# Output of a DFT surrogate for possibly hypothetical materials (not first-principles results)

When a Baᵢ center in Hf₂FePtSb₂ [I-42d, no. 122] (at the defect's most favorable μ limit) is calculated with ML-r2SCAN with HSE06 band edges (remark: further charges may be stable), the ΔH_f (E_F = E_VBM + E_g/2) is 6.87 eV.
When an Al_Mg center in CaMg₂Sb₂ [P-3m1, no. 164] (at the defect's most favorable μ limit) is calculated with ML-r2SCAN+rVV10 with HSE06 band edges (remark: further charges may be stable), the ΔH_f (E_F = E_VBM + E_g/2) is 0.26 eV.
We ran ML-r2SCAN with HSE06 band edges on a Te_Br center in NdMoO₄Br [P-1, no. 2] (at the defect's most favorable μ limit) (remark: further charges may be stable) and found that its ΔH_f (E_F = E_VBM + E_g/2) is 1.92 eV.
When a v_Sn center in Be₂Sn₂As₃P [C2, no. 5] (at the defect's most favorable μ limit) is calculated with ML-r2SCAN with HSE06 band edges (remark: further charges may be stable), the ΔH_f (E_F = E_VBM + E_g/2) is 1.97 eV.
We ran ML-r2SCAN with HSE06 band edges on a Hᵢ center in Sm₄GeO₈ [Pnma, no. 62] (at the defect's most favorable μ limit) (remark: further charges may be stable) and found that its ΔH_f (E_F = E_VBM + E_g/2) is 0.75 eV.
When S vacancy in Zn4Te3S [P-43m] (in the growth that favours it most) is calculated with ML-r2SCAN+rVV10 with HSE06 band edges (remark: further charges may be stable), the ΔH_f (E_F = E_VBM + E_g/2) is 1.87 eV.
We ran ML-r2SCAN+rVV10 with HSE06 band edges on a Hᵢ center in ZrI₂ [P2₁/m, no. 11] (at the defect's most favorable μ limit) (remark: further charges may be stable) and found that its ΔH_f (E_F = E_VBM + E_g/2) is 0.70 eV.
When a Hᵢ center in NbTeSeI₂ [P1, no. 1] is calculated with an ML model of the study of a defect (r2SCAN+rVV10, against HSE06's band edges) (remark: further charges may be stable), the defect formation energy (DFE) with E_F at the center of the band gap, under defect-favoring growth conditions is 1.58 eV.
We ran ML-r2SCAN with HSE06 band edges on a B_P center in BPO₄ [P3₁21, no. 152] (at the defect's most favorable μ limit) (remark: further charges may be stable) and found that its ΔH_f (E_F = E_VBM + E_g/2) is 1.20 eV.
We ran an ML model of the study of a defect (r2SCAN+rVV10, against HSE06's band edges) on a Cuᵢ center in AlSi₂AsTe₆ [R3, no. 146] (remark: further charges may be stable) and found that its defect formation energy (DFE) with E_F at the center of the band gap, under defect-favoring growth conditions is 0.90 eV.
When a Pd_Al center in Ta₂FePtAl₂ [I-42d, no. 122] (at the defect's most favorable μ limit) is calculated with ML-r2SCAN with HSE06 band edges (remark: further charges may be stable), the ΔH_f (E_F = E_VBM + E_g/2) is 3.07 eV.
When a v_Cs center in anti-PbCl2-type Cs₂Se (at the defect's most favorable μ limit) is calculated with ML-r2SCAN+rVV10 with HSE06 band edges (remark: further charges may be stable), the ΔH_f (E_F = E_VBM + E_g/2) is 0.10 eV.